A fitted model's guesses for materials that may not exist.

| Formula | Method | Remark | ΔVt [V] |
|---|---|---|---|
| a-SiO$_2$/(La,Pm)O$_x$/a-HfO$_2$ (La:Pm = 50:50 in the interlayer) | ML-r²SCAN | a learned potential made the glass; this method failed a lab check; the HfO2 is largely crystalline | -0.61 |
| amorphous SiO$_2$/HfO$_2$ interface with 10.9×10¹⁴ cations per cm² (50% Be, 50% Ho) added as an oxide layer | ML-r²SCAN | a learned potential made the glass; this method failed a lab check; the HfO2 is largely crystalline | -0.18 |